Machine-learning estimates, not calculations

At the ML-predicted r2SCAN+rVV10 level, the CuAu(101)–scheelite-type barium tungstate (001) interface (remark: this method failed a lab check: a work of adhesion's change between two substrates) shows a W_sep of 0.61 J/m². At the ML-predicted r2SCAN+rVV10 level, palmierite-type barium orthovanadate (0001) grown on rhombohedral La4Ti3O12(0001) shows a W_sep of 1.5 J/m². At the ML-predicted r2SCAN+rVV10 level, P-4m2 AlInP2(112) [zincblende (110)] on Pbcn CaNb2O6(100) shows a W_sep of 0.59 J/m². According to ML-predicted r2SCAN+rVV10, cubic niobium-germanium(111) grown on trigonal Ag2BaS2(0001) (remark: this method failed a lab check: work of separation) has a W_sep of 2.57 J/m². According to ML-predicted r2SCAN+rVV10, P21/c Co2Al9(001) on P-3m1 Ti2O(0001) has a W_sep of 4.18 J/m². At the ML-predicted r2SCAN+rVV10 level, hexagonal aluminum diboride (0001) grown on hexagonal cadmium sulfide (10-10) (remark: this method failed a lab check: work of separation) shows a W_sep of 0.84 J/m². At the ML-predicted r2SCAN+rVV10 level, rhombohedral sodium bifluoride (01-12) grown on tetragonal InGaP2(100) [zincblende (110)] shows a W_sep of 0.39 J/m². At the ML-predicted r2SCAN+rVV10 level, R-3m Bi(01-12) on Cmc21 Cs2S3(110) (remark: this method failed a lab check: work of separation) shows a W_sep of 0.24 J/m². At the ML-predicted r2SCAN+rVV10 level, trigonal tantalum hemicarbide (0001) grown on tetragonal zinc cyanamide (110) (remark: this method failed a lab check: work of separation) shows a W_sep of 1.85 J/m². At the ML-predicted r2SCAN+rVV10 level, Fm-3m Co2FeSi(100) on P63/mmc CuS(0001) shows a W_sep of 2.7 J/m². At the ML-predicted r2SCAN+rVV10 level, tetragonal Ba2Nb5O9(001) grown on hexagonal titanium(10-10) shows a W_sep of 3.08 J/m². At the ML-predicted r2SCAN+rVV10 level, cubic vanadium nitride (100) grown on cubic niobium carbide (100) shows a W_sep of 1.52 J/m².